Rough figures, taken from calculations and perturbed at random

Q: What does approximate HSE06 give for one Cd atom in place of a host Ga atom and a single As atom replacing N side by side in wurtzite GaN (remark: As_N–Cd_Ga(+3) can rearrange into a lower defect; As_N–Cd_Ga can rearrange into a lower defect)?
A: The Fermi-level-dependent binding energy at the valence band's top is 1.73 eV.

Task: estimate the approximate HSE06 result for the 1NN complex of the Sr-on-Hf substitution with a vacant O site in monoclinic HfO2.
Answer: binding energy of the pair in charge state -2 0.65 eV

Task: estimate the approximate HSE06 result for Y on Al's site next to Zn on Al's site in α-Al2O3.
Answer: defect-pair binding energy for Y_Al(0) + Zn_Al(0) → Y_Al–Zn_Al(0) 0.46 eV

Q: What does approximate HSE06 give for the Sc_Si-H_i complex in 4H-SiC?
A: The binding energy for E_F pinned at the conduction band's bottom is -0.2 eV.

Q: What does approximate HSE06 give for the Si_Zr substitutional defect and one N atom in place of a host O atom side by side in monoclinic ZrO2 in P21/c (remark: N_O–Si_Zr(+5) can rearrange into a lower defect; N_O–Si_Zr(+5) may not be converged)?
A: The association energy for N_O(+5) + Si_Zr(0) → N_O–Si_Zr(+5) is 1.98 eV.

Q: What does approximate HSE06 give for the 1NN complex of an interstitial H atom with Ta at a site normally held by Hf in Hf0.5Zr0.5O2 in hafnia's polar orthorhombic form, with Hf and Zr in alternate (001) planes (remark: some electrons of Ta_Hf–H_i(-3) may be the host's own)?
A: The binding energy (positive if they attract) (Ta_Hf(-2) + H_i(-1) → Ta_Hf–H_i(-3)) is 0.76 eV.

Task: estimate the approximate HSE06 result for Si on N's site next to a vacancy of N in β-Si3N4.
Answer: binding energy for all-neutral constituents 2.8 eV

Q: What does approximate hybrid DFT (HSE06) give for vanadium at an interstitial site neighboring Au on a lattice site in c-Si?
A: The binding energy (positive if they attract) (Fermi level at the valence band's top) is 1.04 eV.

Q: What does approximate HSE06 give for the Sn_Si-V_O pair in quartz (SiO2) in P3221?
A: The defect-pair binding energy for Sn_Si(-1) + v_O(0) → Sn_Si–v_O(-1) is 2.4 eV.